Predictions of a model fitted to DFT (not first-principles results)

Crystal	Symmetry	Case	Functional	Phonon thermal conductivity of the isotopically pure crystal [W/mK]
Bi$_{2}$Ge$_{3}$O$_{9}$	No. 200	300 K	ML-DFT (r2SCAN)	2.93